Surrogate-model predictions

Fm-3m VH2(111) on I4/mcm Ta5Ge3(110) | estimated r2SCAN+rVV10 | W_sep 3.41 J m-2
Pbam Ru5Si3(100) on I4/mmm SnF4(001) | estimated r2SCAN+rVV10 (remark: this method failed a lab check: work of separation) | W_sep 0.97 J m-2
HoRh(110)/SrSn(010) | estimated r2SCAN+rVV10 | W_sep 1.23 J m-2
SnO2(110)/Li2AgSb(100) | estimated r2SCAN+rVV10 | W_sep 1.8 J m-2
CaCN2(11-20)/NdCuS2(001) | estimated r2SCAN+rVV10 | W_sep 0.71 J m-2
P-3m1 Ag2F(01-11) on P-1 Te3SeO8(001) | estimated r2SCAN+rVV10 (remark: this method failed a lab check: work of separation) | W_sep 0.51 J m-2
HoTl(111)/K2Se(111) | estimated r2SCAN+rVV10 (remark: this method failed a lab check: work of separation) | W_sep 0.88 J m-2
Cu(110)/cubic ZnS(111)A | estimated r2SCAN+rVV10 (remark: this method failed a lab check: work of separation) | W_sep 1.39 J m-2
CuGaTe2(110)/ZrCoBi(110) | estimated r2SCAN+rVV10 | W_sep 1.9 J m-2
Pm-3m ZrRh3(110) on P4/mmm CoPt(001) | estimated r2SCAN+rVV10 | W_sep 4.52 J m-2
P4/mmm CuAu(001) on Pm-3m Fe4N(111) | estimated r2SCAN+rVV10 | W_sep 3.58 J m-2
CaCO3(0001)/GaAsO4(0001) | estimated r2SCAN+rVV10 | W_sep 1.49 J m-2